# Estimates from a network trained on simulations for possibly hypothetical materials (not first-principles results)

Compound; Symmetry; Functional; Result
Mo(110)/CuAlO2(01−12) stack; -; ML-r²SCAN+rVV10; spacing 1.85 Å
Mg3Zn2Ga2; Immm; ML-r²SCAN; interband ε2 (0.5 eV) 42.9